## PbNi2F6 (space group Pmn21)
ML-r2SCAN+U results
bulk modulus B: 78 GPa